All results below come from a machine-learned surrogate that estimates what the named method would give; none is a calculation or measurement. Some random noise has been added.

Note that the surrogate r²SCAN+rVV10 impurity-modified work of separation for ditungsten carbide (111) (ζ-Fe2N type) covered first with 11.2 C atoms per square nanometre and then with silver(001) (remark: this method has passed no lab check, and failed one on pairs that react) is about 1.37 J m⁻².
System: the niobium nitride/germanium(100) heterointerface hosting the Se_Ge substitutional defect (remark: an idealized interface); functional: surrogate r2SCAN meta-GGA; minimum segregation energy (interface minus semiconductor interior, at the most favourable site): -2.39 eV.
For a system consisting of the complex formed by bromine replacing oxygen and sulfur in an interstitial position (Br_O–S_i) in HfZrO4 (Pc, alloy in an ordered configuration), the surrogate HSE06 hybrid DFT binding energy (positive if they attract) (between neutral defects) is 2.7 eV.
The surrogate HSE06 hybrid DFT functional places the binding energy of the complex (neutral defects, energy released on pairing) for the complex formed by copper replacing boron and a vanadium interstitial in BN (F-43m) at 5.8 eV.
Modelling Sc on In's site next to interstitial B in bixbyite In2O3 (Ia-3) with surrogate HSE06 hybrid DFT, one finds that the pairing energy (neutral pair from neutral constituents, isolated defects minus complex) is 0.8 eV.
For a system consisting of the Pt3Sn(111)/V-terminated vanadium diboride (0001) (aluminium diboride type) interface after the addition of 3/4 ML of F (remark: this method has passed no lab check, and failed one on pairs that react), the surrogate r²SCAN+rVV10 interfacial work of separation is 0.2 J m⁻².
Estimated relaxed separation energy per unit area for a film of platinum(111) on O-terminated PtCoO2(0001) (delafossite type) with 6.3 atoms of B per square nanometre at the interface (remark: not checked against measurements) (surrogate r2SCAN meta-GGA): 2.68 J m⁻².
The surrogate r²SCAN+rVV10 number for the interfacial work of separation of the AgMg(110)/molybdenum diboride (10-14) (rhombohedral molybdenum diboride type) boundary decorated with 4.3 N atoms per square nanometre (remark: this method has passed no lab check, and failed one on pairs that react) is 3.0 J m⁻².
We report the surrogate r²SCAN+rVV10 impurity-modified work of separation for the antimony(0001)/aluminum nitride (11-20) (wurtzite type) interface after the addition of B at 2.8 atoms per nm² (remark: this method failed its lab check) as 0.89 J m⁻².
Surrogate r2SCAN meta-GGA relaxed work of adhesion for yttrium oxyfluoride (0001) (rhombohedral oxyfluoride type) coated with nickel monoaluminide (110), with a sheet density of 9.1e14 O atoms per cm² at the boundary (remark: not checked against measurements): about 0.8 J m⁻².
Property: pairing energy for neutral defects (isolated defects minus complex); system: O-site Si next to Sc-site Ru in cubic Sc$_{2}$O$_{3}$ (Ia$\bar{3}$, #206); surrogate HSE06 hybrid DFT value: 2.7 eV.
In this work, the minimum segregation energy (interface minus semiconductor interior, at the most favourable site) for the nickel germanide/SiGe(110) heterointerface hosting substitutional N on the Si site (remark: an idealized interface) at the surrogate r2SCAN meta-GGA level is -2.02 eV.
